Compound	Functional	Valence-band edge of the film above that of the substrate [eV]
Cmc21 Bi2GeO5(110) on R-3c Al2O3(0001)	ML-r2SCAN+rVV10 with HSE06 band edges	0.51
SrHBr(001) deposited on CuSbS$_2$(001)	ML-r2SCAN+rVV10 with HSE06 band edges	-1.12